{"formula": "Sr₂V₂O₇", "sg": "C2/m", "case": "hydrogen at an interstitial site (Hᵢ)", "xc": "ML-HSE06", "remark": "further charges may be stable", "charge-state transition level (0/+1) referenced to the VBM [eV]": 3.18}
{"formula": "AgInTeS", "sg": "Cc", "case": "strontium incorporated on the silver sublattice (Sr_Ag)", "xc": "ML-HSE06", "remark": "further charges may be stable", "charge-state transition level (0/+1) referenced to the VBM [eV]": 1.16}
{"formula": "SrY₂S₄", "sg": "Cmcm", "case": "zirconium incorporated on the yttrium sublattice (Zr_Y)", "xc": "ML-r²SCAN+rVV10 with HSE06 band edges", "remark": "further charges may be stable", "charge-state transition level (0/+1) referenced to the VBM [eV]": 2.00}
{"formula": "Sc₂As₃PN₆", "sg": "P1", "case": "nitrogen self-interstitial (Nᵢ)", "xc": "ML-HSE06", "remark": "further charges may be stable", "charge-state transition level (0/+1) referenced to the VBM [eV]": 0.89}
{"formula": "Mg₂TaN₃", "sg": "C2/m", "case": "aluminum incorporated on the magnesium sublattice (Al_Mg)", "xc": "ML-r²SCAN with HSE06 band edges", "remark": "further charges may be stable", "charge-state transition level (0/+1) referenced to the VBM [eV]": 2.12}
{"formula": "Li6Br2NCl", "sg": "Pm", "case": "Cl on N's site", "xc": "ML-r²SCAN with HSE06 band edges", "remark": "further charges may be stable", "charge-state transition level (0/+1) referenced to the VBM [eV]": 3.17}
{"formula": "In₂Si₂O₇", "sg": "C2/m", "case": "arsenic incorporated on the silicon sublattice (As_Si)", "xc": "ML-HSE06", "remark": "further charges may be stable", "charge-state transition level (0/+1) referenced to the VBM [eV]": 4.21}
{"formula": "Rb₃AmO₄", "sg": "P2/c", "case": "europium incorporated on the americium sublattice (Eu_Am)", "xc": "ML-HSE06", "remark": "further charges may be stable", "charge-state transition level (0/+1) referenced to the VBM [eV]": 0.73}
{"formula": "CsCu₂VS₄", "sg": "Ama2", "case": "vanadium-on-copper antisite defect", "xc": "ML-HSE06", "remark": "further charges may be stable", "charge-state transition level (0/+1) referenced to the VBM [eV]": 0.94}
{"formula": "Sr2ZnPdO5", "sg": "Cmc21", "case": "N on O's site", "xc": "ML-r²SCAN with HSE06 band edges", "remark": "further charges may be stable", "charge-state transition level (0/+1) referenced to the VBM [eV]": 0.41}
{"formula": "CsUNbO₆", "sg": "P2₁/c", "case": "uranium self-interstitial (Uᵢ)", "xc": "ML-r²SCAN with HSE06 band edges", "remark": "further charges may be stable", "charge-state transition level (0/+1) referenced to the VBM [eV]": 3.41}
{"formula": "Cu₂CdSiTe₄", "sg": "I4̄2m", "case": "indium incorporated on the cadmium sublattice (In_Cd)", "xc": "ML-r²SCAN+rVV10 with HSE06 band edges", "remark": "further charges may be stable", "charge-state transition level (0/+1) referenced to the VBM [eV]": 1.13}
{"formula": "RbKZrS₃", "sg": "Cmcm", "case": "niobium incorporated on the zirconium sublattice (Nb_Zr)", "xc": "ML-r²SCAN with HSE06 band edges", "remark": "further charges may be stable", "charge-state transition level (0/+1) referenced to the VBM [eV]": 1.78}
{"formula": "Bi₃SbS₆", "sg": "P2₁/m", "case": "sulfur vacancy (V_S)", "xc": "ML-DD-RSH-CAM", "remark": "further charges may be stable", "charge-state transition level (0/+1) referenced to the VBM [eV]": 1.35}
{"formula": "BaSe2", "sg": "C2/c", "case": "Br on Se's site", "xc": "ML-HSE06", "remark": "further charges may be stable", "charge-state transition level (0/+1) referenced to the VBM [eV]": 0.83}
{"formula": "Bi2Te3", "sg": "C2/m", "case": "I on Te's site", "xc": "ML-r²SCAN+rVV10 with HSE06 band edges", "remark": "further charges may be stable", "charge-state transition level (0/+1) referenced to the VBM [eV]": 0.56}
{"formula": "As₂O₅", "sg": "P2₁2₁2₁", "case": "chlorine incorporated on the oxygen sublattice (Cl_O)", "xc": "ML-r²SCAN with HSE06 band edges", "remark": "further charges may be stable", "charge-state transition level (0/+1) referenced to the VBM [eV]": 3.48}
{"formula": "LiAgBi₂S₄", "sg": "P2/m", "case": "hydrogen at an interstitial site (Hᵢ)", "xc": "ML-HSE06", "remark": "further charges may be stable", "charge-state transition level (0/+1) referenced to the VBM [eV]": 1.11}
{"formula": "CdTe", "sg": "P6₃mc", "case": "indium incorporated on the cadmium sublattice (In_Cd)", "xc": "ML-HSE06", "remark": "further charges may be stable", "charge-state transition level (0/+1) referenced to the VBM [eV]": 1.61}
{"formula": "SrZrV₂O₈", "sg": "I4̄m2", "case": "vanadium-on-zirconium antisite defect", "xc": "ML-r²SCAN with HSE06 band edges", "remark": "further charges may be stable", "charge-state transition level (0/+1) referenced to the VBM [eV]": 1.52}
{"formula": "ordered CdTe₀.₇₅Se₀.₂₅", "sg": "R3m", "case": "hydrogen at an interstitial site (Hᵢ)", "xc": "ML-HSE06", "remark": "further charges may be stable", "charge-state transition level (0/+1) referenced to the VBM [eV]": 1.18}
{"formula": "In₂Ti₂O₇", "sg": "C2/m", "case": "cobalt incorporated on the indium sublattice (Co_In)", "xc": "ML-r²SCAN with HSE06 band edges", "remark": "further charges may be stable", "charge-state transition level (0/+1) referenced to the VBM [eV]": 1.28}
{"formula": "epsilon-GaSe", "case": "chlorine incorporated on the selenium sublattice (Cl_Se)", "xc": "ML-r²SCAN+rVV10 with HSE06 band edges", "remark": "further charges may be stable", "charge-state transition level (0/+1) referenced to the VBM [eV]": 1.14}
{"formula": "LiCaFeN₂", "sg": "P2₁/c", "case": "nitrogen self-interstitial (Nᵢ)", "xc": "ML-r²SCAN with HSE06 band edges", "remark": "further charges may be stable", "charge-state transition level (0/+1) referenced to the VBM [eV]": 0.76}